Approximate values from a learned model for known or invented materials (not first-principles results).

ML-r²SCAN+rVV10 run on tetragonal Cu2Sr3O4Br2 (I4/mmm), calculated at 300 K finished: isotopically pure lattice thermal conductivity = 4 W/(m K)